Properties predicted by machine learning for possibly hypothetical materials:

HfCo2Cu10NiPt8 (P1) | ML-DFT (r2SCAN) | −Re(ε)/Im(ε) at a wavelength of 633 nm: 0.3
Ni5Se8 (F-43m, cubic) | ML-DFT (r2SCAN) | −Re(ε)/Im(ε) at a wavelength of 633 nm: 0.2
Ca3Zn3Bi (C2/m, monoclinic) | ML-DFT (r2SCAN) | −Re(ε)/Im(ε) at a wavelength of 633 nm: 0.2
MgNPt6 (P-6m2) | ML-DFT (r2SCAN) | −Re(ε)/Im(ε) at a wavelength of 633 nm: 0.4
PdZn15 (P-6m2, hexagonal) | ML-DFT (r2SCAN) | −Re(ε)/Im(ε) at a wavelength of 633 nm: 0.3
Ca2Y4Co2Cu (Immm) | ML-DFT (r2SCAN) | −Re(ε)/Im(ε) at a wavelength of 633 nm: 0.2
SrScGa3 (Cmcm) | ML-DFT (r2SCAN) | −Re(ε)/Im(ε) at a wavelength of 633 nm: 0.1
Ni2BeZn (P4/mmm, tetragonal) | ML-DFT (r2SCAN) | −Re(ε)/Im(ε) at a wavelength of 633 nm: 0.5
YRu2Ga3 (Cmcm, orthorhombic) | ML-DFT (r2SCAN) | −Re(ε)/Im(ε) at a wavelength of 633 nm: 0.4
Ti6C2O3N (C2/m, monoclinic) | ML-DFT (r2SCAN) | −Re(ε)/Im(ε) at a wavelength of 633 nm: 0.9
Sr2Pd3CoSb4 (P-4m2, tetragonal) | ML-DFT (r2SCAN) | −Re(ε)/Im(ε) at a wavelength of 633 nm: 0.4
Mg4PdCu2Au (P-1) | ML-DFT (r2SCAN) | −Re(ε)/Im(ε) at a wavelength of 633 nm: 1.3
U2Co2Au5Ge4 (I4/mmm, tetragonal) | ML-DFT (r2SCAN) | −Re(ε)/Im(ε) at a wavelength of 633 nm: 0.1
SnMo5IrN3 (Pm-3m, cubic) | ML-DFT (r2SCAN) | −Re(ε)/Im(ε) at a wavelength of 633 nm: 0.2
Sr2NiZn3 (Pmm2, orthorhombic) | ML-DFT (r2SCAN) | −Re(ε)/Im(ε) at a wavelength of 633 nm: 0.9
BaAu3Sb (Cmcm, orthorhombic) | ML-r2SCAN+rVV10 | −Re(ε)/Im(ε) at a wavelength of 633 nm: 0.2
Mg5In2 (Ibam, orthorhombic) | ML-DFT (r2SCAN) | −Re(ε)/Im(ε) at a wavelength of 633 nm: 0.9
ScCoSi (I4/mmm, tetragonal) | ML-DFT (r2SCAN) | −Re(ε)/Im(ε) at a wavelength of 633 nm: 0.0
MgAu6Sn (P4/mmm, tetragonal) | ML-DFT (r2SCAN) | −Re(ε)/Im(ε) at a wavelength of 633 nm: 1.2
Sr4Zr8Sn39Au27 (Cm, monoclinic) | ML-DFT (r2SCAN) | −Re(ε)/Im(ε) at a wavelength of 633 nm: 0.1
LaPt2CuBe (I-4m2, tetragonal) | ML-DFT (r2SCAN) | −Re(ε)/Im(ε) at a wavelength of 633 nm: 0.1
CuPd (Pm-3m, cubic) | ML-DFT (r2SCAN) | −Re(ε)/Im(ε) at a wavelength of 633 nm: 0.5
MgCdTl (P63/mmc) | ML-DFT (r2SCAN) | −Re(ε)/Im(ε) at a wavelength of 633 nm: 1.6
ordered CaCoIn1.5Ga0.5 (Cm, monoclinic) | ML-DFT (r2SCAN) | −Re(ε)/Im(ε) at a wavelength of 633 nm: 0.1
Cu5Ag10Au3 (P6_3mc, hexagonal) | ML-DFT (r2SCAN) | −Re(ε)/Im(ε) at a wavelength of 633 nm: 3.1
Y2AgCu3Ga4 (P-4m2, tetragonal) | ML-DFT (r2SCAN) | −Re(ε)/Im(ε) at a wavelength of 633 nm: 1.0
CoVCuGa (P-1, triclinic) | ML-DFT (r2SCAN) | −Re(ε)/Im(ε) at a wavelength of 633 nm: 0.0
Mg2AuPd3 (Fmmm, orthorhombic) | ML-DFT (r2SCAN) | −Re(ε)/Im(ε) at a wavelength of 633 nm: 0.5
CrTi2O6 (P-31m, trigonal) | ML-DFT (r2SCAN) | −Re(ε)/Im(ε) at a wavelength of 633 nm: 0.0
SrPd2Zn (R-3m, rhombohedral) | ML-DFT (r2SCAN) | −Re(ε)/Im(ε) at a wavelength of 633 nm: 0.4
Sr2Pt3Mn5 (Ibam, orthorhombic) | ML-DFT (r2SCAN) | −Re(ε)/Im(ε) at a wavelength of 633 nm: 0.1
Na3Sr2Si4Ge4Pd8 (C2/m, monoclinic) | ML-DFT (r2SCAN) | −Re(ε)/Im(ε) at a wavelength of 633 nm: 0.2